Estimates, from a fitted model

# ML-estimated formation enthalpy [eV/atom]; ML-estimated bulk modulus [gigapascals]
sodium bismuth fluoride (P-6, hexagonal): -2.60 53
trisilver phosphide: 0.03 80
cobalt(II) telluride (P63/mmc, hexagonal): -0.20 90
Lu2Os3: -0.34 200
iodine monofluoride: -0.87 12
ordered Sr0.25Ca0.75O: -3.23 110
Ho2NiZn6: -0.41 90
CdHF (P4/nmm, tetragonal): -1.15 39
Li2MnF4 (R-3, rhombohedral): -3.11 65
Y3ScO6: -3.96 160
K3WN3: -0.54 38
MnBi2PdO6: -1.33 110
BaCu2: -0.06 37
Pr5Sn3 (P63/mcm): -0.79 52
KN: -0.13 21
TmSiAsO6: -2.82 170
MgH6SeO7: -1.32 36
Cs4TlBr7: -1.66 12
H3AuCl3N: -0.33 12
potassium tetrabromoaluminate: -1.67 10
lanthanum orthoantimonate: -2.67 110
Mg2GeH2O5: -2.22 68
AuAs: 0.03 63
selane: -0.06 7.9